| Crystal | Space group | Theory | Bulk modulus B0 [GPa] |
|---|---|---|---|
| SnZn4Pd3Ba2 | P-4m2 | ML-DFT-r2SCAN | 65 |